ErGa2Ge2 in P-3m1, (10-10) slab | ML-r²SCAN | WF: 3.6 eV
BaBi2As2O9 in I4/mmm | ML-HSE | high-frequency dielectric constant: 4.3
TlAlS in P-31m | ML-HSE | estimated band-gap energy: 0.0 eV
C16H30S2NiO10 in Amm2 | ML-r²SCAN+rVV10 | E_f: -0.4 eV atom⁻¹
CaMg2Sn6O15 in Cmcm | ML-r²SCAN | CBM effective mass: 0.3 m_0
amorphous Bi44Ta30Ti16Cr10 oxide | ML-r²SCAN+rVV10 (remark: a learned potential made the glass) | per-atom formation energy: -2.4 eV atom⁻¹
amorphous Ta0.62Te0.34Y0.04O1.5N0.527 | ML-r²SCAN (remark: a learned potential made the glass) | ΔE_form: -2.0 eV atom⁻¹
Cs3KHf2O6 in Ama2, at 300 K | ML-r²SCAN | lattice thermal conductivity without isotope scattering: 1.0 W/mK
Zr2FeN in P21/m | ML-r²SCAN | shear elastic modulus: 77 GPa
BaRhAg in R-3m | ML-r²SCAN | B0: 56 GPa
Cr2Os7C in P-6m2 | ML-GGA-PBEsol | B0: 367 GPa
RbGaP2 in P21 | ML-r²SCAN | E_f: -0.5 eV atom⁻¹
Sb2O3 in Pccn, Ca on Sb's site | ML-r²SCAN with HSE06 band edges (remark: further charges may be stable) | E(-/0) - E_VBM: 0.5 eV
amorphous As23Ga9Se59Te9 | ML-r²SCAN+D3 (remark: a learned potential made the glass) | ΔE_form: -0.1 eV atom⁻¹
PbPd2Se4 in P21/m | ML-r²SCAN | B0: 40 GPa
La5Si3 in contact with 4H-SiC (000-1) | ML-r²SCAN | areal energy density of the interface: 1.5 J/m^2
zinc selenogallate (ZnGa2Se4) in P-42m, missing Se atom, in the growth that favours it most | ML-r²SCAN with HSE06 band edges (remark: further charges may be stable) | defect formation energy at mid-gap: 1.9 eV
Cs3Ca2I2Br5 in I4/mmm | ML-r²SCAN+rVV10 | CBM effective mass: 0.4 m_0
Y2Zn5Mo8CN12 in P4/mmm, (1 1 0) slab | ML-r²SCAN+rVV10 | WF: 3.7 eV
Ra2CaWO6 in I4/m, (1 3 0) slab, from the bulk band edges | ML-HSE | VBM depth below vacuum: 6.0 eV
amorphous Co82Si18 | ML-r²SCAN (remark: a learned potential made the glass) | per-atom formation energy: 0.0 eV atom⁻¹
ScPt6Ga2 in C2/m | ML-r²SCAN | E_f: -0.8 eV atom⁻¹
Ba2FePaO6 in Fm-3m | ML-HSE | estimated band-gap energy: 3.8 eV
RhPdAs in Pnma, (2 0 1) slab | ML-r²SCAN | WF: 4.8 eV
Hf2N2Po in P-4m2, Hf migration by the vacancy mechanism, charge: 3, path: the easiest | ML-HSE06 on a learned potential's paths | diffusion energy barrier: 2.5 eV
rhombohedral PdCoO2 (0001)/TiO2 (100) [P42/mnm] interface | ML-r²SCAN+rVV10 with HSE06 band edges (remark: this method failed a lab check) | φBn: 0.8 eV
In5Al in P4/mmm, (1 1 2) slab | an ML model of the study of adsorption in HSE06+D4 (starting from r²SCAN's structures) | adsorption energy E_ads of OH calculated using HSE06 with the D4 dispersion correction: -0.5 eV
InAuN2 in Pna21, N vacancy hopping, ion charge: -3, path: the easiest | ML-HSE06 on a learned potential's paths | diffusion energy barrier: 1.4 eV
beta-manganese gallium sulfide, (1 1 0) slab, from the bulk band edges | ML-r²SCAN+rVV10 | VBM depth below vacuum: 6.6 eV
Sr2Ca2W in I4/mmm | ML-r²SCAN | B0: 20 GPa
monolayer SnO on Mg(10-10) | ML-r²SCAN+rVV10 with HSE06 band edges (remark: this method failed a lab check) | φBn: 1.5 eV
Ac2O2Te in I4/mmm | ML-r²SCAN and r²SCAN+rVV10 | high-frequency dielectric constant: 5.7